Approximate values: calculated results with some random noise added.

Density functional theory with approximate r2SCAN puts the shift of the band offsets (In0.5Ga0.5As less InP) for Fe substituting for Ga or In at the In<sub>0.5</sub>Ga<sub>0.5</sub>As/InP(001) interface (areal density 1.43 × 10¹⁴ cm⁻²) at -0.03 eV.
Applied to Se incorporated on Ge or Si sites at the boundary between the Si<sub>0.5</sub>Ge<sub>0.5</sub> layer and the underlying Si(110) (areal density 1.19 × 10¹⁴ cm⁻²) (remark: the alloy is an ordered stand-in), approximate r2SCAN gives the partition energy (inside Si0.5Ge0.5 less inside Si) as about -0.11 eV.
This section concerns Be migration by the interstitial mechanism in Si (Fd-3m, diamond-cubic, charge +2) (remark: The lowest form's or the saddle's largest moves, in the smaller cell and then in HSE06, add up to over 0.8 Å, so HSE06's value is less sure), whose migration barrier (in all three dimensions) in approximate HSE06 is 0.09 eV.
Property: binding energy (positive if they attract) (between neutral defects); system: a nearest-neighbor V<sub>Cd</sub>–V<sub>Cd</sub> pair in zinc-blende cadmium telluride (F-43m, #216) (remark: v_Cd–v_Cd(0) can rearrange into a lower defect; the host may rearrange around v_Cd–v_Cd(0); v_Cd–v_Cd can rearrange into a lower defect); approximate HSE06 value: about 1.61 eV.
The approximate HSE06 number for the segregation energy (from the interior of Ge) of silicon occupying the germanium site at the interface of GaAs grown on (001)-oriented germanium (areal density 1.55 × 10¹⁴ cm⁻²) is -0.08 eV.
With the approximate HSE06 functional, the binding energy (positive if they attract) (between neutral defects) for a nearest-neighbor N<sub>Ge</sub>–N<sub>Ge</sub> pair in alpha-germanium works out to 2.21 eV.
Next is the ScPd<sub>3</sub>/ZnO(000-1) metal-semiconductor junction (remark: this method failed its lab check), where approximate r²SCAN with HSE06 band edges puts the hole barrier at 1.36 eV.
Q: What is the approximate r2SCAN lowest energy found relative to the nearest pair (charge +2, 3.85 Å apart) for a nearest-neighbor Ge<sub>Al</sub>–Ge<sub>Al</sub> pair in alpha-alumina? A: about -0.19 eV.
For reference, the approximate HSE06+SOC shift of the electron barrier for Al for Ge in plane 3 (site 4, with 3 Ge and 1 Si as neighbours) at a contact of amorphous Ti0.62(Si,Ge)0.38 on Si0.5Ge0.5, sample 2 is 0.50 eV.
For the migration barrier (within the (0 0 1) plane) for Ru<sub>i</sub> migration in rhombohedral yttrium oxyfluoride (R-3m, #166, q=+1, unpaired electrons: 1) (remark: The lowest form's or the saddle's largest moves, in the smaller cell and then in HSE06, add up to over 0.8 Å, so HSE06's value is less sure), the approximate r2SCAN value is 3.39 eV.
The approximate r2SCAN value of the migration barrier (in all three dimensions) for K migration by the interstitial mechanism in TiO2 (I41/amd, anatase, charge +1) is 1.51 eV.
The table lists the approximate r²SCAN+rVV10 with HSE06 band edges valence offset (film less substrate) for the R-3m Bi<sub>2</sub>GeTe<sub>4</sub>(0001)/P2<sub>1</sub>/m PbTi<sub>3</sub>O<sub>7</sub>(001) heterointerface as 1.74 eV.
Applied to Li<sub>i</sub> migration in rutile tin dioxide (P4<sub>2</sub>/mnm, #136, q=+1), approximate r2SCAN gives the upper bound on the migration barrier (in all three dimensions) as about 1.99 eV.
